Approximate values from a learned model for possibly hypothetical materials (not first-principles results):

ML-r2SCAN run on Ba8IrPt2Bi (P2/m) finished: E_coh = 3.7 eV/atom
ML-r2SCAN run on Ga1 Ge3 Ir2 Sc2 (Cm) finished: E_coh = 5.3 eV/atom